Estimates, from a fitted model

For each compound: ML-estimated electron effective mass [m₀]; ML-estimated energy of formation [eV atom⁻¹]; ML-estimated compression modulus [GPa]
Ca2 Ge1 Te4: 0.368 -1.04 29.3
Al1 Ga1 Sb2: 0.102 -0.25 57
Zn4Co2As2O9: 1.19 -1.55 93
Cs1 Mo3 O8 Sc1: 5.5 -2.45 122
O1 Zn2: 0.271 -0.97 79
Al0.93B1.5Ge0.5: 0.362 -0.09 133
Ag0.99Na0.01Cl: 0.347 -0.67 43.2